Machine-learning estimates, not calculations

α-Al2O3 [R-3c], Be in place of one Al atom next to interstitial Fe by estimated HSE06 (remark: shallow levels aren't counted) => ε(+2/+1) − E_V 2.17 eV
Hf0.5Zr0.5O2 in hafnia's polar orthorhombic form, with Hf and Zr in alternate (001) planes, P atom at an interstitial site, q = +1 by ML-predicted r2SCAN => long-range migration barrier 1.06 eV
bulk 2H-MoS2, substitutional In on the Mo sublattice beside Ga at a Mo site by ML-estimated HSE06 (remark: shallow levels aren't counted) => location of ε(-3/-4) above the valence band edge 1.28 eV
wurtzite GaN, first-neighbour pair formed by an interstitial Li atom and Ge substituting for Ga by ML-estimated HSE06 (remark: shallow levels aren't counted) => transition level above valence band (+2/0) 3.19 eV
β-Ga2O3 [C2/m], first-neighbour pair formed by a single O interstitial and an empty Ga lattice site by estimated HSE06 (remark: shallow levels aren't counted) => thermodynamic charge transition level (+2/+1) from the valence band 1.04 eV
zinc-blende GaAs [F-43m], Mn-on-Ga substitution adjacent to O on the As sublattice by ML-predicted HSE06 => complex binding energy for total charge +1 0.65 eV
alpha-quartz SiO2 [P3221], barium atom occupying a silicon site next to fluorine at an oxygen site by ML-HSE06 => binding energy (positive if they attract) (Ba_Si(-2) + F_O(-1) → Ba_Si–F_O(-3)) 0.19 eV
SiC, Ta on C moving with a neighbouring V_C with charge 0, 4H by ML-r2SCAN => energy barrier for diffusion (excluding formation) 4.58 eV
anatase TiO2 [I41/amd], Cl on O's site next to Si on Ti's site by ML-HSE06 (remark: shallow levels aren't counted) => +3/+1 level below the conduction band minimum 2.39 eV
wurtzite ZnO, complex of Ag substituting for Zn and a vacant O site by ML-HSE06 => binding energy (positive if they attract) (Ag_Zn(-1) + v_O(+2) → Ag_Zn–v_O(+1)) 1.71 eV
monoclinic HfO2 [P21/c], N interstitial immediately neighbouring In occupying one Hf site by surrogate HSE06 (remark: shallow levels aren't counted) => ε(+1/0) − E_V 2.34 eV
diamond, Sb_C-Si_C pair by estimated HSE06 (remark: shallow levels aren't counted) => transition level for +1/-1 relative to the VBM 5.03 eV
cubic BN, Sn on the B site paired with an extra, interstitial Mn atom by ML-predicted HSE06 => fixed-charge binding energy for Sn_B(+1) + Mn_i(0) → Sn_B–Mn_i(+1) 0.68 eV
HfSiO4 [I41/amd], As on Hf's site next to Y on Hf's site by ML-predicted HSE06 (remark: shallow levels aren't counted) => transition level for +1/0 relative to the VBM 0.18 eV
diamond-cubic Ge, nearest-neighbor pair of a Zn atom occupying a Ge site and a S atom occupying a Ge site by ML-estimated HSE06 => binding energy (positive if they attract) (S_Ge(+2) + Zn_Ge(-2) → S_Ge–Zn_Ge(0)) 1.73 eV
wurtzite AlN, Fe on Al's site next to Ga on N's site by ML-predicted HSE06 => binding energy (positive if they attract) (Fe_Al(0) + Ga_N(+1) → Fe_Al–Ga_N(+1)) 1.56 eV